A fitted model's guesses for possibly hypothetical materials:

ML-r²SCAN+rVV10 predicts that a-Ge₀.₆Hf₀.₄O₂ (remark: a learned potential made the glass) has a Young's modulus of 84 GPa. ML-r²SCAN+rVV10 gives a-Ta₀.₆₉Ge₀.₃₁O₂.₃₄₅ (remark: a learned potential made the glass) a Young's modulus of 82 GPa. ML-r²SCAN+rVV10 gives amorphous Si82B18 oxynitride with 33% N (remark: a learned potential made the glass) a Young's modulus of 106 GPa. ML-DFT (r2SCAN) predicts that Co₇Fe₆₂Hf₂₃In₈ amorphous alloy (remark: a learned potential made the glass; the modulus is about 15% above a fully relaxed glass's) has a Young's modulus of 115 GPa. ML-r²SCAN+rVV10 gives a-Hf₀.₆₃Si₀.₂₉Ti₀.₀₈O₂ (remark: a learned potential made the glass) a Young's modulus of 114 GPa. ML-r²SCAN+rVV10 gives a-Ge₄₆Se₁₅Te₃₉ (remark: a learned potential made the glass) a Young's modulus of 27.3 GPa. ML-r²SCAN+rVV10 predicts that amorphous Sn55Cu21Zn14Ge10 oxide (remark: a learned potential made the glass) has a Young's modulus of 110 GPa. ML-r²SCAN+rVV10 predicts that amorphous Ag63Ge26In11 oxide (remark: a learned potential made the glass) has a Young's modulus of 64 GPa. ML-r²SCAN+rVV10 predicts that a-Sn₀.₄₈Ge₀.₁₉Al₀.₁₉In₀.₁₄O₁.₈₃₅ (remark: a learned potential made the glass) has a Young's modulus of 121 GPa. ML-r²SCAN+rVV10 predicts that a-Al₀.₆₂Ca₀.₁₉Mg₀.₁₄Ti₀.₀₅OxNy (N/(N+O) = 0.32) (remark: a learned potential made the glass) has a Young's modulus of 137 GPa. ML-r²SCAN+rVV10 predicts that amorphous Ge45Sn36Te19 (remark: a learned potential made the glass) has a Young's modulus of 48.4 GPa. ML-r²SCAN+rVV10 predicts that amorphous Hf55Ge22Zr20Nb3 oxide (remark: a learned potential made the glass) has a Young's modulus of 125 GPa. ML-r²SCAN+rVV10 gives a-As₃₂Co₁₀S₃₁Sb₂₇ (remark: a learned potential made the glass) a Young's modulus of 29.9 GPa. ML-r²SCAN+rVV10 predicts that a-Ge₆S₃₈Se₅₆ (remark: a learned potential made the glass) has a Young's modulus of 10.8 GPa. ML-r²SCAN+rVV10 predicts that amorphous Ge35Sb20In6Te39 (remark: a learned potential made the glass) has a Young's modulus of 31.7 GPa. ML-r²SCAN+rVV10 gives a-Al₀.₅₃Ca₀.₄₁Si₀.₀₆OxNy (N/(N+O) = 0.17) (remark: a learned potential made the glass) a Young's modulus of 107 GPa.